formula; symmetry; case; functional; work function φ [eV]
Sm2PO; Pmmn; (102) surface; ML-r2SCAN; 2.8